Estimates for ideal, clean interfaces

We ran ML-estimated r²SCAN+rVV10 on scandium trialuminide (111) [Pm-3m]/Cu$_3$Al (001) [Pmmn] and found that its work of separation W$_{sep}$ is 2.81 J/m^2. When NbRuSb (100) [F-43m]/KNdS$_2$ (10-14) [R-3m] is calculated with ML-estimated r²SCAN+rVV10, the work of separation W$_{sep}$ is 1.22 J/m^2. We ran ML-estimated r²SCAN+rVV10 on platinum (001) deposited on Sc-terminated scandium diboride (0001) (remark: this method has passed no lab check, and failed one on pairs that react) and found that its work of separation W$_{sep}$ is 6.11 J/m^2. We ran ML-estimated r²SCAN+rVV10 on I-42d ZnSnSb2(101) on I-42d CuBSe2(101) and found that its work of separation W$_{sep}$ is 0.99 J/m^2. When F-43m AlSb(100) on Fm-3m RbH(110) is calculated with ML-estimated r²SCAN+rVV10, the work of separation W$_{sep}$ is 1.12 J/m^2. When LiPb (11-20) [R-3m]/tin (110) [I4$_1$/amd] is calculated with ML-estimated r²SCAN+rVV10, the work of separation W$_{sep}$ is 0.95 J/m^2. We ran ML-estimated r²SCAN+rVV10 on Pm-3m YZn(111) on Fm-3m PtIn2(111) and found that its work of separation W$_{sep}$ is 2.3 J/m^2. When niobium diarsenide (20-1) [C2/m]/strontium orthotitanate (110) [I4/mmm] is calculated with ML-estimated r²SCAN+rVV10 (remark: this method failed a lab check: work of separation), the work of separation W$_{sep}$ is 1.08 J/m^2.